Output of a DFT surrogate for real and hypothetical materials:

1. marcasite-type CuSe₂ (010)/rhombohedral GaF₃ (101̄4) interface: ML-r2SCAN+rVV10 with HSE06 band edges (remark: this method failed a lab check) n-SBH 1.8 eV
2. orthorhombic Sn₂Sb₂Se₅ [Pnma]: ML-r2SCAN+rVV10 formation enthalpy -0.3 eV atom⁻¹
3. Cu6ZnSn [Cmcm]: ML-HSE06 estimated E_gap 0.0 eV
4. Zr(MoO4)2 [C2/m]: ML-r2SCAN bulk modulus K 27 GPa
5. orthorhombic Ta₄MoS₁₀ [Cmcm]: ML-r2SCAN+rVV10 bulk modulus K 52 GPa
6. InₓGa₁₋ₓP (x = 0.8125)/InP heterojunction, strained to In₀.₂₅Al₀.₇₅As (001): ML-HSE06 with spin–orbit coupling (remark: this method failed a lab check) electron barrier from In₀.₈₁₂₅Ga₀.₁₈₇₅P into InP -0.1 eV
7. monoclinic Cd₉Ga₅Ir₆(311̄) slab [Cc]: ML-r2SCAN γ_surf 1.1 J/m²
8. Nb₃Ir/SiGe (100) interface: ML-r2SCAN energy per unit interface area 0.6 J/m²
9. tetragonal cadmium tin diphosphide (CdSnP₂) [I4̄2d], neutral phosphorus monovacancy (V(P)), P-rich: ML-r2SCAN+rVV10 energy of formation 1.8 eV
10. amorphous La59As25Al16 oxynitride with 23% N: an ML model of a learned potential dens. 5.4 g/cm³
11. monoclinic NH₄BAsO₄F [Cc]: ML-r2SCAN+rVV10 estimated E_gap 5.3 eV
12. Tb/ZnO (0001) interface: ML-r2SCAN energy per unit interface area -7.1 J/m²
13. orthorhombic Sc₂ZrMoO₈ [Cmmm]: ML-r2SCAN ε(0) 73
14. tetragonal NbRuB₃ [P4₂/nnm]: ML-r2SCAN bulk modulus K 304 GPa
15. cubic strontium metasilicate (SrSiO₃) [Pm3̄m], substitutional nickel on the oxygen site (Ni(O)), optimal growth conditions for forming the defect: ML-r2SCAN with HSE06 band edges (remark: further charges may be stable) defect formation energy E^f for a mid-gap Fermi level 3.6 eV
16. tetragonal Mg₂₀TiW₃ [I4/mmm], magnesium vacancy migration, path: the easiest: ML-r2SCAN on a learned potential's paths migration energy ΔEm 0.4 eV
17. tetragonal Tm₂Mn₂Sn [P4/mbm]: ML-r2SCAN room-temperature resistivity 76 μΩ-cm
18. hexagonal caesium platinide (Cs₂Pt) [P6₃/mmc], single Pt ↔ Cs site swap, charge: 0: ML-r2SCAN formation energy of a pair of neighbouring anti-site defects 3.1 eV
19. triclinic TlNbH₂Cl₈ [P1̄]: ML-r2SCAN+rVV10 formation enthalpy -1.2 eV atom⁻¹
20. K5CaCu5O6 [C2/m]: ML-r2SCAN+U hole mass 11 m_0
21. hexagonal LaSe₆In₄(112̄1) slab [P6̄m2]: ML-r2SCAN γ_surf 0.4 J/m²
22. orthorhombic RbKU₂O₆ [Cmc2₁], substitutional europium on the rubidium site (Eu(Rb)): ML-r2SCAN with HSE06 band edges (remark: further charges may be stable) (0/+1) charge transition level above the VBM 2.7 eV
23. orthorhombic Mg₆Pd₂Ga [Immm]: ML-r2SCAN G-modulus 26 GPa
24. triclinic C₄H₈Bi₂O₈ [P1̄], oxygen monovacancy (V(O)): ML-r2SCAN+rVV10 with HSE06 band edges (remark: further charges may be stable) (0/+1) charge transition level above the VBM 2.1 eV